{"formula": "Sr2Si3As", "sg": "Fmmm", "xc": "ML-r²SCAN", "states at Fermi level with spin-orbit coupling [per eV per atom]": 0.365}
{"formula": "Hf2RhAu6", "sg": "C2/m", "xc": "ML-r²SCAN", "states at Fermi level with spin-orbit coupling [per eV per atom]": 0.328}